ML-r2SCAN gives the (001) surface plane of Mg3 O8 P2 (C2/c) (from the bulk band edges) a VBM depth below vacuum of 7.98 eV. ML-r2SCAN+rVV10 gives the (110) surface plane of Cu3 S4 V1 (P-43m) (from the bulk band edges) a VBM depth below vacuum of 4.64 eV.